Estimated by a model fitted to DFT

P-6m2 WC(10-11) on F-43m GaAs(110) was studied in ML-r2SCAN+rVV10 (remark: this method failed a lab check: work of separation), where its work of separation equals 2.3 J/m^2.

Within ML-r2SCAN+rVV10, hexagonal close-packed Lu (0001) on a ζ-Fe2N-type W2C (101) substrate is found to have a work of separation of 4.6 J/m^2.

anosovite-type Ta3N5 (001) on an orthorhombic P (010) substrate was studied in ML-r2SCAN+rVV10, where its work of separation equals 0.5 J/m^2.

P63/mmc Ta2AlC(0001) on Pnma Ni3B(011) was studied in ML-r2SCAN+rVV10, where its work of separation equals 5.5 J/m^2.

Pnnm RuSb2(010) on P63/mmc BN(0001) was studied in ML-r2SCAN+rVV10, where its work of separation equals 0.4 J/m^2.

orthorhombic CsCuO (010) on a hexagonal ScAl3C3 (0001) substrate was studied in ML-r2SCAN+rVV10, where its work of separation equals 1.9 J/m^2.

Within ML-r2SCAN+rVV10, SiC (100) [F-43m] on a rhombohedral CuAlO2 (11-20) substrate is found to have a work of separation of 3.1 J/m^2.

Within ML-r2SCAN+rVV10, TiSi2 (010) [Fddd] on a trigonal Ge2Sb2Te5 (0001) substrate (remark: this method failed a lab check: work of separation) is found to have a work of separation of 1.1 J/m^2.